Pr2Y2CoNiO8 (P21/m), at 300 K by ML-r2SCAN+U => tunnelling percent of conductivity 15
monoclinic strontium titanium oxide (SrTi₂O₅) (C2/c), absolute temperature 300 K by ML-r2SCAN+U => tunnelling percent of conductivity 30
triclinic strontium zirconium oxide (Sr₃ZrO₅) (P1̄), absolute temperature 300 K by ML-r2SCAN+U => tunnelling percent of conductivity 16
triclinic C₃H₄LiCl₇O (P1̄), absolute temperature 300 K by ML-r2SCAN+rVV10 => tunnelling percent of conductivity 31
triclinic KO₈S₂Sr (P1̄), absolute temperature 300 K by ML-r²SCAN => tunnelling percent of conductivity 35
K2TiCl6 (Fm-3m), at 300 K by ML-r2SCAN+rVV10 => tunnelling percent of conductivity 28
triclinic Ga₂PbS₂Se₂ (P1), absolute temperature 300 K by ML-r²SCAN => tunnelling percent of conductivity 13
cubic barium calcium iridium oxide (Ba₂CaIrO₆) (Fm3̄m), absolute temperature 300 K by ML-r²SCAN => tunnelling percent of conductivity 7